Surrogate-model predictions

At the estimated HSE06 hybrid DFT level, Sr on Hf's site next to interstitial Co in monoclinic HfO2 [P21/c] (remark: shallow levels aren't counted) shows a (2−/3−) charge transition level above the VBM of 5.45 eV.

According to ML-predicted HSE06 hybrid DFT, K on Al's site next to Li on Al's site in α-Al2O3 [R-3c] (remark: shallow levels aren't counted) has a (2−/3−) charge transition level above the VBM of 2.82 eV.